# Neural-network predictions for real and hypothetical materials (not first-principles results)

At the ML-r2SCAN+rVV10 with HSE06 band edges level, the cubic LiCl(100)/cubic CdSe(110) heterojunction shows a ΔEv (LiCl relative to CdSe) of -2.02 eV.

According to ML-r2SCAN, C4H2CdN2O2 (P-1) has a K0 of 28.6 GPa.

According to ML-r2SCAN with hybrid band edges, amorphous Hf0.6Pr0.4O1.8 on MoSe2 monolayer (remark: a learned potential made the glass; this method failed a lab check; 4f levels left out) has an electron injection barrier of 2.77 eV.

At the ML-r2SCAN level, Li8CrO6 (R-3) shows an estimated band gap Eg of 0.77 eV.